ML-r²SCAN gives a neutral nitrogen vacancy defect in monoclinic ZrGe$_{4}$N (C2/c, #15) a net magnetic moment of the vacancy supercell relative to the pristine supercell of 0.00 Bohr magnetons.
ML-r²SCAN gives tetragonal Na$_{3}$Co$_{3}$AsP$_{2}$ (I4mm, #107) a first (lowest) plasmon energy of 16 eV.